Surrogate-model predictions

compound; method; remark; ideal work of separation [J m-2]
monoclinic Nb2O5(001)/trigonal Li2CeP2(10-11); surrogate r²SCAN+rVV10; -; 0.56
P42/nmc Nb4O5(100) on Im-3m Ta(110); surrogate r²SCAN+rVV10; -; 4.26
cubic YPo(100)/cubic MgSe2(110); surrogate r²SCAN+rVV10; this method failed a lab check: work of separation; 2.04
cubic Mo(111)/hexagonal Si3N4(10-10); surrogate r²SCAN+rVV10; this method failed a lab check: work of separation; 3.13
P63/mmc Hf(10-10) on R-3m RbDyS2(10-11); surrogate r²SCAN+rVV10; this method failed a lab check: work of separation; 1.7
orthorhombic Pd3S(110)/monoclinic Ga2Se3(010); surrogate r²SCAN+rVV10; this method failed a lab check: work of separation; 1.5
C2 Ni5Ge3(100) on P4mm BaTiO3(100); surrogate r²SCAN+rVV10; this method failed a lab check: work of separation; 1.78
P-4m2 Ga2AsP(100) [zincblende (110)] on P-4m2 HgCdTe2(100) [zincblende (110)]; surrogate r²SCAN+rVV10; -; 0.62
cubic NbO(100)/cubic MgSe2(100); surrogate r²SCAN+rVV10; this method failed a lab check: work of separation; 2.49
orthorhombic YSi(001)/rhombohedral LiCoO2(0001); surrogate r²SCAN+rVV10; this method failed a lab check: work of separation; 1.06
cubic Fe3Al(111)/hexagonal CdS(0001)B; surrogate r²SCAN+rVV10; this method failed a lab check: work of separation; 2.18
tetragonal TiGa3(112)/orthorhombic TcP3(100); surrogate r²SCAN+rVV10; this method failed a lab check: work of separation; 2.26
MoO2(−101) covered by Ga(010); surrogate r²SCAN+rVV10; this method has passed no lab check, and failed one on pairs that react; 1.23
orthorhombic Pd7Se4(100)/cubic Nb3Au(100); surrogate r²SCAN+rVV10; -; 4.11
cubic CuAu3(100)/tetragonal LaCuOSe(102); surrogate r²SCAN+rVV10; this method failed a lab check: work of separation; 1.44
cubic Cr(100)/hexagonal Ta3AlC2(0001); surrogate r²SCAN+rVV10; -; 3.76